Machine-learning estimates, not calculations

## monoclinic HfO2, vacancy left by a missing O atom in the first coordination shell of Li at a site normally held by Hf
surrogate HSE06 results
remark: shallow levels aren't counted
E(+2/+1) − E_VBM: 0.62 eV

## bixbyite In2O3, single Ni interstitial next to one As atom in place of a host In atom
ML-predicted HSE06 results
remark: shallow levels aren't counted
transition level above valence band (+1/0): 2.42 eV

## c-Si, tellurium substituting for silicon next to interstitial iron
ML-estimated HSE06 results
remark: shallow levels aren't counted
transition level for +1/0 relative to the VBM: 0.89 eV

## 4H-SiC (P63mc), interstitial silicon beside germanium at a carbon site
ML-predicted HSE06 results
remark: shallow levels aren't counted
+2/+1 level relative to the VBM: 2.18 eV

## 2H-AlN, one Fe atom in place of a host Al atom and an empty N lattice site on neighbouring sites
surrogate HSE06 results
remark: shallow levels aren't counted
location of ε(+2/+1) above the valence band edge: 1.16 eV

## zinc-blende InP (F-43m), Sn on In's site next to interstitial Li
estimated HSE06 results
remark: shallow levels aren't counted
E(+2/0) − E_VBM: 1.32 eV

## β-Si3N4, complex formed by a vanadium interstitial defect and a chromium interstitial defect
ML-hybrid DFT (HSE06) results
remark: shallow levels aren't counted
E(+/2+) - E_VBM: 2.36 eV

## Hf0.5Zr0.5O2 in hafnia's polar orthorhombic form, with Hf and Zr in alternate (001) planes, interstitial H next to interstitial Hf
ML-estimated HSE06 results
remark: shallow levels aren't counted
thermodynamic 0/-1 level above the valence band: 4.72 eV

## monoclinic ZrO2, nearest-neighbour pair of a single Mo atom replacing Zr and the F-on-O substitution
surrogate HSE06 results
remark: shallow levels aren't counted
E(+1/0) − E_VBM: 4.2 eV

## rutile SnO2, C_O-Se_O complex
estimated HSE06 results
remark: shallow levels aren't counted
transition level for +4/+2 relative to the VBM: 1.39 eV

## BN (F-43m), P atom occupying a B site paired with P substituting for B
ML-predicted HSE06 results
remark: shallow levels aren't counted
transition level above valence band (+4/+2): 2.58 eV

## alpha-Al2O3 (R-3c), nearest-neighbor pair of a N interstitial and Fe substituting for Al
ML-estimated HSE06 results
remark: shallow levels aren't counted
thermodynamic -2/-3 level above the valence band: 8.01 eV

## SiGe, ordered as zinc blende (the real alloy is random), H interstitial beside Ga on the Ge site
ML-HSE06 results
remark: shallow levels aren't counted
transition level above valence band (0/-2): 1.04 eV

## rutile TiO2, S_O-Zr_Ti pair
surrogate HSE06 results
remark: shallow levels aren't counted
ε(+8/+6) above the valence band maximum: 0.6 eV

## wurtzite ZnO, F_O-Co_i pair
surrogate HSE06 results
remark: shallow levels aren't counted
thermodynamic +3/+2 level above the valence band: 0.73 eV

## 2H-WSe2, nearest-neighbour configuration of Si on the W sublattice and substitutional Zn on the W site
ML-predicted HSE06 results
remark: shallow levels aren't counted
transition level above valence band (-2/-3): 1.26 eV

## zinc-blende GaAs (F-43m), Ti atom occupying a Ga site next to Y replacing a Ga atom
ML-predicted HSE06 results
remark: shallow levels aren't counted
+1/0 level, VBM-referenced: 0.72 eV

## rutile GeO2, S on the O site paired with an O atom at an interstitial site
ML-HSE06 results
remark: shallow levels aren't counted
+2/0 thermodynamic level (from VBM): 1.51 eV

## HfSiO4 (I41/amd), nearest-neighbour configuration of the Ta-on-Si substitution and B at a site normally held by Si
ML-HSE06 results
remark: shallow levels aren't counted
+1/0 charge-state transition energy above the VBM: 0.93 eV